Neural-network predictions (not first-principles results).

formula & theory & remark & Φ_Bn [eV] \\
\hline
hexagonal MoTe2(0001) contacted by cubic CoAl(110) & ML-r2SCAN+rVV10 with HSE06 band edges & this method failed a lab check & 0.41 \\
trigonal La2O3(0001) contacted by monoclinic Ni5Ge3(100) & ML-r2SCAN+rVV10 with HSE06 band edges & this method failed a lab check & 2.35 \\